These calculated values have been blurred a little, so none is exact.

Approximate DFT-HSE06 | Sn substituting for Ga or In at the In0.25Ga0.75As/GaAs(001) interface (1.56×10¹⁴ per cm²) | bulk-to-interface segregation energy ΔE_seg (GaAs bulk reference) | about -0.12 eV
The short answer is that the approximate DFT-r2SCAN bulk-to-interface segregation energy ΔE_seg (GaN bulk reference) for substitutional As on the N site at the In0.25Ga0.75N/GaN(0001) interface (0.71×10¹⁴ per cm²) is -0.59 eV.
Note that the approximate DFT-HSE06 impurity energy at the interface relative to the Si interior for F_i at the Ge/Si(110) heterointerface (1.59×10¹⁴ per cm²) is 0.07 eV.
What does approximate DFT-HSE06 give for the impurity energy at the interface relative to the Ge interior of P in place of Ge at the interface of GaAs on Ge(110) (1.46×10¹⁴ per cm²)? -0.1 eV.
For Zn substituting for Ga or In at the In0.25Ga0.75As/GaAs(001) interface (1.56×10¹⁴ per cm²), approximate DFT-HSE06 gives the bulk-to-interface segregation energy ΔE_seg (In0.25Ga0.75As bulk reference) as about 0.03 eV.
Q: What is the approximate DFT-r2SCAN bulk-to-interface segregation energy ΔE_seg (AlAs bulk reference) for Sn in place of Al or Ga at the interface of AlAs on GaAs(001) (0.78×10¹⁴ per cm²)? A: about 0.03 eV.
We report the approximate DFT-HSE06 bulk-to-interface segregation energy ΔE_seg (In0.5Al0.5P bulk reference) for interstitial F at the In0.5Al0.5P/In0.5Ga0.5P(001) interface (1.55×10¹⁴ per cm²) as about -0.07 eV.
With approximate DFT-r2SCAN, the bulk-to-interface segregation energy ΔE_seg (GaAs bulk reference) for Sb substituting for As or P at the In0.5Ga0.5P/GaAs(001) interface (1.56×10¹⁴ per cm²) is 0.08 eV.
For a system consisting of Mg substituting for Al or Ga at the AlN/GaN(0001) interface (2.85×10¹⁴ per cm²), the approximate DFT-r2SCAN bulk-to-interface segregation energy ΔE_seg (GaN bulk reference) is -0.1 eV.
Using approximate DFT-r2SCAN, we find that the bulk-to-interface segregation energy ΔE_seg (Si0.25Ge0.75 bulk reference) for the Ge/Si0.25Ge0.75(001) heterojunction with an interfacial Ge or Si atom replaced by Ga (0.79×10¹⁴ per cm²) (remark: the alloy is an ordered stand-in) is -0.1 eV.
Next is substitutional Sc on the Ga site at the InAs/GaSb(001) interface (1.33×10¹⁴ per cm²), where approximate DFT-r2SCAN puts the bulk-to-interface segregation energy ΔE_seg (GaSb bulk reference) at -0.10 eV.
System: Cl_i at the Ge/Si0.25Ge0.75(001) heterointerface (1.59×10¹⁴ per cm²) (remark: another sort of site lies lower; the alloy is an ordered stand-in); functional: approximate DFT-HSE06; impurity energy at the interface relative to the Ge interior: -0.2 eV.
If you need the impurity energy at the interface relative to the Si interior for the Si0.5Ge0.5/Si(111) heterostructure with an interfacial Ge or Si atom replaced by In (1.95×10¹⁴ per cm²) (remark: the alloy is an ordered stand-in), approximate DFT-r2SCAN gives about -0.27 eV.
Applied to the GaAs/Ge(001) heterojunction with B replacing an interfacial Ge atom (1.55×10¹⁴ per cm²), approximate DFT-r2SCAN gives the impurity energy at the interface relative to the Ge interior as 0.02 eV.
